Output of a DFT surrogate for possibly hypothetical materials.

[ML-HSE06 hybrid DFT] (11-1) Fe4 O12 P3 surface (space group Cc), from the bulk band edges: E_vac − E_VBM = 6.73 eV
[ML-r2SCAN+rVV10] (100) ordered K0.5Na0.5InBr4 surface (space group I-4m2), from the bulk band edges: E_vac − E_VBM = 7.55 eV
[ML-r2SCAN meta-GGA] (10-10) Ca3 In3 O14 Sb1 Si2 surface (space group P321), from the bulk band edges: E_vac − E_VBM = 7.79 eV
[ML-HSE06 hybrid DFT] (121) Ca1 P2 Sr2 surface (space group Pnma), from the bulk band edges: E_vac − E_VBM = 3.08 eV
[ML-r2SCAN+U] (0001) C2 Ni1 O6 Zn1 surface (space group R-3), from the bulk band edges: E_vac − E_VBM = 6.77 eV
[ML-r2SCAN meta-GGA] Sb2S3 (space group P21/c), (011) surface, from the bulk band edges: E_vac − E_VBM = 5.84 eV
[ML-HSE06 hybrid DFT] LiSbO2 (space group R-3), (10-11) surface, from the bulk band edges: E_vac − E_VBM = 5.87 eV
[ML-HSE06 hybrid DFT] LiCaGaAsS (space group R-3m), (0001) surface, from the bulk band edges: E_vac − E_VBM = 3.25 eV